Surrogate-model predictions

Rh2P(111)/Ti8Se3(001) / surrogate r²SCAN+rVV10 / work of separation per unit area: 3.23 J/m²
CaI2(0001)/cubic ZnS(111)A / surrogate r²SCAN+rVV10 / work of separation per unit area: 0.17 J/m²